Estimates, from a fitted model

ML-estimated Debye θ [K]
YBiAs = 200
trigonal Nb3TbBi2 (P-3m1) = 210
HoNi2AsB2 = 390
VRuO4 = 530
cubic Fe1.14Rh0.86 (Pm-3m) = 370
GeTe3As = 180
YNb6Co6C3 = 430
Ho0.8Sc0.2Rh0.93Ge0.98 = 320
LaSiRh3 = 290
Cr4.77Te1.2Rh2.8 = 320
BaP2Pt2 = 250
monoclinic Ce0.95Pr0.05Y3S6 (P2_1/m) = 310
cubic Pb0.68Sn0.1Se0.9Te0.32 (Fm-3m) = 160
SrCu2As0.8Sb1.2 = 230
Sr2MoRuO6 = 430
tetragonal LiTlSi (P4/nmm) = 260